Estimates, from a fitted model

compound | ML-estimated band gap E_g [eV]
Cs2SnI4.9Br1.1: 1.41
LiZr2P2.25As0.75O12: 5.55
Cd0.4Zn3.6Sb3 (cadmium zinc antimonide): 0.57
TbAgZn0.98Mg0.02P2: 0.90
Er3CdV3As2O18: 3.23
LiPt0.97Ga0.03Se2 (lithium platinum gallium selenide): 0.84
KSmGeS4: 3.10
Y2Ag4Ge2S9: 2.07
SrNi0.8Cd0.2O3 (strontium nickel cadmium oxide) [P63/mmc, #194]: 1.15
SbF5 (antimony pentafluoride) [P63/mmc, #194]: 6.44
Ga2Ti3H3O12: 3.65
CoPdN4O12: 2.41
Sr0.94Ba0.06Li4B2O6: 6.56
CsYW3O8 [R-3]: 1.01
ReAg4NO4: 2.01
Hf0.96Ge0.04N1.33: 2.14
Ti0.985Ba0.03S2 (titanium barium sulfide): 0.74
Dy3Sb9IrS20: 1.15
Bi-Ag-Al compound BiAgAl: 0.26
KI3 (potassium triiodide): 1.71
SrZnSeO: 3.07
Cs0.92Na0.08AuSe (cesium sodium gold selenide): 2.18
GeCl4O12: 6.21
BaInCuTe3 [Cmcm]: 1.15
Sm0.8Eu0.2ScTeO6: 3.75
Zn3CeAs3 (zinc cerium arsenide): 0.33
YS2 (yttrium disulfide): 2.16
NaInC2N2: 3.52
BaLiPS4: 3.82
W0.9Te0.1O3 [P21/c, #14]: 2.74
Na4.25Li0.75LuW4O16 [I41/a, #88]: 4.36
LuTaZn2Bi2O9: 2.93